W incorporated on the Sb sublattice (W$_{\mathrm{Sb}}$) in Mg$_2$N$_3$Sb (Cmc2$_1$, orthorhombic) was studied in ML-HSE06 (remark: further charges may be stable), where its donor level (0/+1) above E$_v$ equals 2.64 eV.

Within ML-r2SCAN+rVV10 with HSE06 band edges, the H interstitial (H$_{\mathrm{i}}$) in AgRbSe$_4$ (P2$_1$2$_1$2$_1$, orthorhombic) (remark: further charges may be stable) is found to have a donor level (0/+1) above E$_v$ of 0.73 eV.

Te incorporated on the P sublattice (Te$_{\mathrm{P}}$) in AsBe$_2$GaP$_4$ (I$\bar{4}$, tetragonal) was studied in ML-HSE06 (remark: further charges may be stable), where its donor level (0/+1) above E$_v$ equals 1.44 eV.

Dy incorporated on the Mg sublattice (Dy$_{\mathrm{Mg}}$) in Al$_2$Ba$_2$MgP$_4$ (C2/m, monoclinic) was studied in ML-r2SCAN+rVV10 with HSE06 band edges (remark: further charges may be stable; 4f levels left out), where its donor level (0/+1) above E$_v$ equals 1.06 eV.

An Ag interstitial (Ag$_{\mathrm{i}}$) in Ag$_2$Se$_3$Si (P2$_1$/c, monoclinic) was studied in ML-DD-RSH-CAM (remark: further charges may be stable), where its donor level (0/+1) above E$_v$ equals 2.14 eV.

Pb incorporated on the Bi sublattice (Pb$_{\mathrm{Bi}}$) in Bi$_3$K$_5$Sn (P2$_1$/c, monoclinic) was studied in ML-r2SCAN+rVV10 with HSE06 band edges (remark: further charges may be stable), where its donor level (0/+1) above E$_v$ equals 0.09 eV.

Ir incorporated on the Ag sublattice (Ir$_{\mathrm{Ag}}$) in AgSTl (Pnma, orthorhombic) was studied in ML-r2SCAN+rVV10 with HSE06 band edges (remark: further charges may be stable), where its donor level (0/+1) above E$_v$ equals 0.69 eV.

Within ML-HSE06, a Ga interstitial (Ga$_{\mathrm{i}}$) in GaN$_5$Zr$_3$ (P6$_3$/mmc, hexagonal) (remark: further charges may be stable) is found to have a donor level (0/+1) above E$_v$ of 1.69 eV.

Within ML-DD-RSH-CAM, Sb on Sn's site in Zn2SnSe4 (I-4) (remark: further charges may be stable) is found to have a donor level (0/+1) above E$_v$ of 1.43 eV.

The H interstitial (H$_{\mathrm{i}}$) in HoNbO$_4$ (C2/c, monoclinic) was studied in ML-DD-RSH-CAM (remark: further charges may be stable; 4f levels left out), where its donor level (0/+1) above E$_v$ equals 4.61 eV.

A Zn antisite on the Al site (Zn$_{\mathrm{Al}}$) in Al$_2$As$_2$TeZn (Cc, monoclinic) was studied in ML-r2SCAN with HSE06 band edges (remark: further charges may be stable), where its donor level (0/+1) above E$_v$ equals 0.01 eV.

Within ML-HSE06, Sn incorporated on the In sublattice (Sn$_{\mathrm{In}}$) in AsIn$_2$P (P$\bar{4}$m2, tetragonal) (remark: further charges may be stable) is found to have a donor level (0/+1) above E$_v$ of 0.88 eV.

Ge incorporated on the Zn sublattice (Ge$_{\mathrm{Zn}}$) in O$_6$V$_2$Zn (C2/m, monoclinic) was studied in ML-r2SCAN with HSE06 band edges (remark: further charges may be stable), where its donor level (0/+1) above E$_v$ equals 2.97 eV.

Within ML-HSE06, Cl incorporated on the O sublattice (Cl$_{\mathrm{O}}$) in O$_4$VY (I4$_1$/a, tetragonal) (remark: further charges may be stable) is found to have a donor level (0/+1) above E$_v$ of 2.55 eV.

S on As's site in Pb2AlAs3 (Cmc21) was studied in ML-HSE06 (remark: further charges may be stable), where its donor level (0/+1) above E$_v$ equals 0.46 eV.

Within ML-HSE06, Fe on Cu's site in Cu2WO4 (P-1) (remark: further charges may be stable) is found to have a donor level (0/+1) above E$_v$ of 1.54 eV.

Ba incorporated on the K sublattice (Ba$_{\mathrm{K}}$) in AuK$_2$P (Cmcm, orthorhombic) was studied in ML-DD-RSH-CAM (remark: further charges may be stable), where its donor level (0/+1) above E$_v$ equals 1.88 eV.

Within ML-r2SCAN with HSE06 band edges, Al on Ti's site in K2TiO3 (Cmcm) (remark: further charges may be stable) is found to have a donor level (0/+1) above E$_v$ of 1.13 eV.

Within ML-r2SCAN+rVV10 with HSE06 band edges, the H interstitial (H$_{\mathrm{i}}$) in BaS$_3$Zr (Pnma, orthorhombic) (remark: further charges may be stable) is found to have a donor level (0/+1) above E$_v$ of 1.83 eV.

Within ML-r2SCAN+rVV10 with HSE06 band edges, La on Ba's site in Ba2MgBi2 (Cmc21) (remark: further charges may be stable) is found to have a donor level (0/+1) above E$_v$ of 0.96 eV.

The O vacancy (V$_{\mathrm{O}}$) in AsCs$_2$O$_4$Rb (P2$_1$/m, monoclinic) was studied in ML-DD-RSH-CAM (remark: further charges may be stable), where its donor level (0/+1) above E$_v$ equals 3.75 eV.

Within ML-r2SCAN with HSE06 band edges, Co incorporated on the Sc sublattice (Co$_{\mathrm{Sc}}$) in BaO$_{10}$Sc$_2$Si$_3$ (P2$_1$/m, monoclinic) (remark: further charges may be stable) is found to have a donor level (0/+1) above E$_v$ of 1.07 eV.

Within ML-r2SCAN with HSE06 band edges, the Li interstitial (Li$_{\mathrm{i}}$) in CaO$_4$Se (I4$_1$/a, tetragonal) (remark: further charges may be stable) is found to have a donor level (0/+1) above E$_v$ of 4.38 eV.

Within ML-HSE06, Sb on Sn's site in Ca2TiSnSi2O10 (P-1) (remark: further charges may be stable) is found to have a donor level (0/+1) above E$_v$ of 3.94 eV.